Estimates for ideal, clean interfaces

Formula  Functional  Work of separation W_sep [J m-2]
SiS2(100) (Ibam) covered by BeO(0001)A (P63mc)  ML-estimated r²SCAN+rVV10  0.2
RbTmS2(10-11) (R-3m) covered by InI(001) (Cmcm)  ML-estimated r²SCAN+rVV10  0.5